crystal, space group, case, functional, remark, donor ionization energy (+/0) [eV]
silver magnesium indium selenide AgMg2InSe4, I-42m, cobalt atom occupying a magnesium lattice site (Co_Mg), ML-DFT-HSE06, further charges may be stable, 2.16